The numbers that follow are not calculations or measurements: all are machine-learned estimates of what the specified method would give. Some random noise has been added.

Note that the ML-predicted r²SCAN dopant segregation energy for P on the Si sublattice at the interface between amorphous SiN0.52O1.22 and Si (001) (remark: an idealized interface; a learned potential made the glass) is -1.06 eV.
Density functional theory with ML-predicted r²SCAN puts the energy of segregation (dopant at the optimal interface site minus dopant in the semiconductor) for the Pb (fcc)/Si (110) interface with a single vanadium interstitial (remark: an idealized interface) at -1.4 eV.
[ML-predicted r²SCAN] The interface segregation energy (referenced to the dopant inside the semiconductor, negative if the best interface site attracts it) for substitutional Ga placed at the Ti3Pd5-on-Si (110) interface (remark: an idealized interface) is about -0.98 eV.
Within the ML-predicted r²SCAN approximation, the interface segregation energy for YGe on Si (111) with a single Fe interstitial at the interface (remark: an idealized interface) takes the value -1.51 eV.
For Pd at an interstitial site placed at the amorphous Dy2O3-on-SiGe (001) interface (remark: an idealized interface; a learned potential made the glass), ML-predicted r²SCAN gives the segregation energy (energy change on moving the dopant from inside the semiconductor to its most stable interface site) as -0.5 eV.
ML-predicted r²SCAN | substitutional C on the Si site where LaRh3 meets Si (111) (remark: an idealized interface) | interfacial segregation energy | about -1.0 eV
